amorphous SiO₂/HfO₂ stack with an oxide layer whose cations are 75% lutetium and 25% lanthanum by ML-r2SCAN (remark: a learned potential made the glass; this method failed a lab check; the HfO2 is largely crystalline) → threshold shift -0.348 V